Estimates for ideal, clean interfaces

estimated r²SCAN+rVV10 gives hexagonal WC(10-11) on top of orthorhombic FeB(110) a work of separation of 4.2 J/m².
estimated r²SCAN+rVV10 gives tetragonal YB4(100) on top of cubic Rb2PtCl6(111) (remark: this method failed a lab check: work of separation) a work of separation of 1.1 J/m².
estimated r²SCAN+rVV10 predicts that Ti(0001) on VN(001) (rock salt structure) (remark: this method has passed no lab check, and failed one on pairs that react) has a work of separation of 3.9 J/m².
estimated r²SCAN+rVV10 gives Fm-3m ScB12(111) on Fd-3m LuIr2(111) a work of separation of 6 J/m².
estimated r²SCAN+rVV10 gives C2/m TaAs2(20-1) on Fm-3m Na2Te(111) (remark: this method failed a lab check: work of separation) a work of separation of 0.4 J/m².
estimated r²SCAN+rVV10 predicts that monoclinic BiSe2(100) on top of cubic BeS(110) has a work of separation of 0.4 J/m².
estimated r²SCAN+rVV10 predicts that tetragonal Zr5Te4(100) on top of cubic PbTiO3(110) (remark: this method failed a lab check: work of separation) has a work of separation of 1.2 J/m².
estimated r²SCAN+rVV10 gives orthorhombic V3B4(112) on top of hexagonal YCu5(11-21) a work of separation of 3.6 J/m².
estimated r²SCAN+rVV10 gives tetragonal Nb5Si3(110) on top of tetragonal CdZnTe2(100) [zincblende (110)] (remark: this method failed a lab check: work of separation) a work of separation of 2.1 J/m².
estimated r²SCAN+rVV10 gives monoclinic ZnWO4(111) on top of monoclinic YTaO4(11-1) a work of separation of 1.2 J/m².
estimated r²SCAN+rVV10 predicts that tetragonal CoPt(001) on top of loellingite FeAs2(101) (remark: this method failed a lab check: work of separation) has a work of separation of 3.4 J/m².
estimated r²SCAN+rVV10 predicts that γ-Bi2MoO6(100) on top of β-NaN3(01-12) has a work of separation of 0.5 J/m².
estimated r²SCAN+rVV10 predicts that rutile IrO2(100) on top of ferroelectric orthorhombic ZrO2(110) (remark: this method failed a lab check: work of separation) has a work of separation of 1.7 J/m².
estimated r²SCAN+rVV10 gives rutile IrO2(100) on top of chalcopyrite ZnSnSb2(110) (remark: this method failed a lab check: work of separation) a work of separation of 2 J/m².
estimated r²SCAN+rVV10 predicts that cubic Laves phase ScNi2(111) on top of L10 NbIr(110) has a work of separation of 4.6 J/m².
estimated r²SCAN+rVV10 gives cubic YIr2(100) on top of λ-LaBO3(100) (remark: this method failed a lab check: work of separation) a work of separation of 1.4 J/m².